Surrogate-model predictions (not first-principles results).

When dilute-limit Co incorporation in alpha-aluminium is calculated with ML-DFT-r2SCAN, the enthalpy of solution from the pure element is -0.71 eV.
When dilute-limit Ga incorporation in elemental tin (Sn) (#166) is calculated with ML-r²SCAN+rVV10, the enthalpy of solution from the pure element is 0.39 eV.
When dilute-limit Mo incorporation in face-centered cubic gold is calculated with ML-DFT-r2SCAN, the enthalpy of solution from the pure element is 1.35 eV.
When dilute-limit Ru incorporation in palladium (Pd) (#194) is calculated with ML-DFT-r2SCAN, the enthalpy of solution from the pure element is 0.39 eV.
When dilute-limit Ru incorporation in columbium (Nb) (#229) is calculated with ML-DFT-r2SCAN, the enthalpy of solution from the pure element is -1.14 eV.
When dilute-limit Ru incorporation in elemental tantalum (Ta) (#229) is calculated with ML-DFT-r2SCAN, the enthalpy of solution from the pure element is -1.34 eV.
We ran ML-DFT-r2SCAN on dilute-limit Pd incorporation in platinum (Pt) (#194) and found that its enthalpy of solution from the pure element is -0.18 eV.